Surrogate-model predictions

compound  functional  remark  work of separation (WoS) [J/m^2]
R-3m Ti8C5(0001) on P63/mmc Ta2AlC(0001)  ML-estimated r²SCAN+rVV10  -  6.31
LaSF (001) (P4/nmm) deposited on RbAu (100) (Pm-3m)  ML-estimated r²SCAN+rVV10  -  0.66
TaRu (110) (P4/mmm) deposited on Ta$_{2}$B (001) (I4/mcm)  ML-estimated r²SCAN+rVV10  -  5.21
Pbcn Mo2C(101) on Pm-3m CsAu(110)  ML-estimated r²SCAN+rVV10  this method failed a lab check: work of separation  1.47
ZrGeO$_{4}$ (112) (I4$_{1}$/a) deposited on ZrSiO$_{4}$ (100) (I4$_{1}$/amd)  ML-estimated r²SCAN+rVV10  -  1.77
Pnma IrGe(001) on Pbcm PbO(100)  ML-estimated r²SCAN+rVV10  this method failed a lab check: work of separation  0.53
LaMg$_{2}$ (110) (Fd-3m) deposited on BaAg$_{2}$ (112) (Imma)  ML-estimated r²SCAN+rVV10  -  1.47
SrNb$_{2}$O$_{6}$ (101) (P2$_{1}$/c) deposited on SrZnO$_{2}$ (100) (Pnma)  ML-estimated r²SCAN+rVV10  -  0.91
WSi$_{2}$ (101) (I4/mmm) deposited on ZnS (110) (F-43m)  ML-estimated r²SCAN+rVV10  this method failed a lab check: work of separation  1.23
Hf (0001) (P6$_{3}$/mmc) deposited on Rb$_{2}$S (111) (Fm-3m)  ML-estimated r²SCAN+rVV10  this method failed a lab check: work of separation  0.75
Pmmn RuB2(100) on Fd-3m ScNi2(111)  ML-estimated r²SCAN+rVV10  -  4.46
PtTe (0001) (R-3m) deposited on Nb$_{3}$Se$_{4}$ (11-20) (P6$_{3}$/m)  ML-estimated r²SCAN+rVV10  -  0.4